Calculated results with some random noise added

crystal, space group, system, theory, remark, result
h-BN, "P63/mmc, hexagonal", C_N-Mg_B pair, approximate DFT-HSE06, C_N–Mg_B(-2) has rearranged away from the named sites, E_bind for (C_N–Mg_B)⁻² from C_N⁻¹ + Mg_B⁻¹ (> 0 is attractive) 0.53 eV
hexagonal La2O3, "P-3m1, trigonal", Al_La-Y_La pair, approximate DFT-HSE06, the host may rearrange around Al_La–Y_La(+1), transition level ε(+1/0) measured from the VBM 0.56 eV
α-Al2O3, "R-3c, rhombohedral", N_O-Cu_i pair, approximate DFT-HSE06, the host may rearrange around N_O–Cu_i(-2); the host may rearrange around Cu_i(-1), E_bind for (N_O–Cu_i)⁻² from N_O⁻¹ + Cu_i⁻¹ (> 0 is attractive) 0.13 eV
ZrSiO4, "I41/amd, tetragonal", "diffusion of interstitial In, zircon-type, charge state +3", approximate DFT-r2SCAN, -, migration barrier along [0 0 1] 0.21 eV
C, "Fd-3m, cubic", Be_C-Mg_C pair, approximate DFT-HSE06, -, E_bind for (Be_C–Mg_C)⁰ from Be_C⁻¹ + Mg_C⁺¹ (> 0 is attractive) 6.67 eV
GaN, "P63mc, hexagonal", "diffusion of interstitial Zn, wurtzite, charge state +2", approximate DFT-HSE06, -, ΔEm for migration in the (0 0 1) plane 1.25 eV
ZrHfO4, "Pc, monoclinic", "Si_Hf-Si_Hf pair, compositionally ordered alloy", approximate DFT-HSE06, some electrons of Si_Hf–Si_Hf(-2) may be the host's own, E_bind for (Si_Hf–Si_Hf)⁻² from Si_Hf⁻¹ + Si_Hf⁻¹ (> 0 is attractive) 0.92 eV
wurtzite AlN, -, Be_Al-Si_Al pair, approximate DFT-HSE06, at or just beyond a band edge in HSE06, transition level ε(0/−2) measured from the VBM 5.75 eV
Cu2O, "Pn-3m, cubic", V_O-H_i pair, approximate DFT-HSE06, the host may rearrange around H_i(-1), E_bind for (V_O–H_i)⁻¹ from V_O⁰ + H_i⁻¹ (> 0 is attractive) 0.45 eV
SiGe, "F-43m, cubic", "diffusion of interstitial C, ordered zinc-blende, charge state 0", approximate DFT-r2SCAN, -, three-dimensional migration energy 0.63 eV
beta-Ga2O3, C2/m, Al on Ga's site next to N on O's site, approximate DFT-HSE06, Al_Ga–N_O(+5) may not be converged; the host may rearrange around Al_Ga–N_O(+5), E_bind for (Al_Ga–N_O)⁺⁵ from Al_Ga⁰ + N_O⁺⁴ + h⁺ (> 0 is attractive) -0.31 eV
alpha-quartz SiO2, "P3221, trigonal", V_O-V_Si pair, approximate DFT-HSE06, -, transition level ε(0/−1) measured from the VBM 3.24 eV
Au, Fm-3m, "Mn migration by the vacancy mechanism, fcc, on Au's site, paired with a vacancy of Au", approximate DFT-r2SCAN, -, three-dimensional migration energy 0.67 eV
baddeleyite-type HfO2, -, Ti_Hf-H_i pair, approximate DFT-HSE06, -, E_bind for (Ti_Hf–H_i)⁺¹ from Ti_Hf⁰ + H_i⁺¹ (> 0 is attractive) -0.05 eV
C-type Sc2O3, -, Si_Sc-H_i pair, approximate DFT-HSE06, -, E_bind for neutral pair from neutral constituents (> 0 is attractive) 3.29 eV
ZnGaInO4, "P2/m, monoclinic", "F_O-N_O pair, compositionally ordered alloy", approximate DFT-HSE06, F_O–N_O(+4) may not be converged; the host may rearrange around N_O(+3); N_O(+3) may not be converged, E_bind for (F_O–N_O)⁺⁴ from F_O⁺¹ + N_O⁺³ (> 0 is attractive) -1.91 eV
YOF, R-3m, "Ni migration by the interstitial mechanism, rhombohedral, charge 0", approximate DFT-HSE06, -, ΔEm for migration in the (0 0 1) plane 0.61 eV
SnO, "P4/nmm, tetragonal", "diffusion of interstitial Mg, tetragonal, charge state +2", approximate DFT-HSE06, "r2SCAN's barrier changed by +0.50 eV from the smaller supercell to the larger, so it may not be converged in the cell's size", three-dimensional migration energy 1.22 eV
B3 AlAs, -, O_As-V_As pair, approximate DFT-HSE06, the host may rearrange around O_As–v_As(+2); O_As–v_As can rearrange into a lower defect; at or just beyond a band edge in HSE06, transition level ε(+4/+2) measured from the VBM -0.09 eV
cubic Y2O3, "Ia-3, cubic", Zr_Y-V_O pair, approximate DFT-HSE06, -, transition level ε(+2/+1) measured from the VBM 3.97 eV
2H-WSe2, P63/mmc, Re on W's site next to a vacancy of W, approximate DFT-HSE06, -, transition level ε(−1/−2) measured from the VBM 0.73 eV
baddeleyite (ZrO2), -, Y_Zr-Y_Zr pair, approximate DFT-HSE06, the host may rearrange around Y_Zr–Y_Zr(+1), transition level ε(+1/0) measured from the VBM 0.48 eV
diamond-cubic Ge, Fd-3m, Ga on Ge's site next to In on Ge's site, approximate DFT-HSE06, -, E_bind for (Ga_Ge–In_Ge)⁻² from Ga_Ge⁻¹ + In_Ge⁻¹ (> 0 is attractive) -0.55 eV
4H-SiC, "P63mc, hexagonal", C_i-O_i pair, approximate DFT-HSE06, -, E_bind for neutral pair from neutral constituents (> 0 is attractive) 2.34 eV